Surrogate-model predictions

Task: estimate the ML-r²SCAN+rVV10 result for the Mo3Ga(110)/PdGa(110) interface.
Answer: work of separation W_sep 4.62 J/m²

Q: What does ML-r²SCAN+rVV10 give for the 4H SiC(10-10)/RbTmO2(0001) interface?
A: The work of separation W_sep is 0.49 J/m².

Task: estimate the ML-r²SCAN+rVV10 result for P6/mmm ThNi2(10-11) on Fm-3m MgSe(100) (remark: this method failed a lab check: work of separation).
Answer: work of separation W_sep 1.22 J/m²

Q: What does ML-r²SCAN+rVV10 give for P-62m Pt2Ge(10-10) on P4/mbm Ta3B2(100)?
A: The work of separation W_sep is 4.36 J/m².